Approximate values from a learned model (not first-principles results):

compound, space group, method, resistivity–mean free path product along the best axis [×10⁻¹⁶ Ω m²]
C2GeHf4Si, No. 187, ML-r2SCAN meta-GGA, 13
Nb4ZnZr6, No. 63, ML-r2SCAN meta-GGA, 12
Ga7Rh2Sn3, No. 15, ML-r2SCAN meta-GGA, 18
Al7Ni4Y3, No. 12, ML-r2SCAN meta-GGA, 11
EuTl4Fe6S8, P4/mmm, ML-r2SCAN meta-GGA, 80
CaMg3Ni8, No. 156, ML-r2SCAN meta-GGA, 13
Ag2Co2Zn, No. 194, ML-r2SCAN meta-GGA, 10
CrSnTi3, No. 63, ML-r2SCAN meta-GGA, 18